{"formula": "Sc5Cu3", "sg": "P4/mmm", "xc": "ML-r2SCAN", "imaginary part of the dielectric function at 633 nm": 10.6}